Q: What does ML-r2SCAN+rVV10 give for Ba2ZnSbP (P21/m)?
A: The θ_D (from mean phonon frequency) is 236 K.

Task: estimate the ML-HSE result for NdFeO2(O2) (P-1) (remark: 4f levels left out).
Answer: predicted E_g^dir 2.75 eV

Q: What does ML-r2SCAN+rVV10 give for In5Sb3S3 (Pmm2)?
A: The vibrational energy at 0 K is 26.3 meV/atom.

Q: What does ML-r2SCAN+U give for HgMnTeO6 (P-31c)?
A: The elastic constant C11 is 270 GPa.

Task: estimate the ML-HSE06+SOC result for the InxGa1−xN (x = 0.25)/AlxGa1−xN (x = 0.3125) heterojunction grown on GaN(10−10).
Answer: predicted bandgap of In0.25Ga0.75N 2.38 eV

Task: estimate the ML-r2SCAN+SOC result for Mg(ClO4)2 (P21/c).
Answer: electronic band gap at the r2SCAN+SOC level 6.71 eV

Task: estimate the ML-r²SCAN result for KCaSiO3(OH) (P2_1).
Answer: elastic constant C33 127 GPa

Task: estimate the ML-HSE06+SOC result for the AlxGa1−xN (x = 0.4375)/InxGa1−xN (x = 0.375) heterojunction grown on GaN(0001).
Answer: predicted bandgap of Al0.4375Ga0.5625N 4.06 eV